{"formula": "Rh2NbTi5", "sg": "I4/mmm, #139", "xc": "ML-r2SCAN", "formation energy [eV/atom]": -0.44}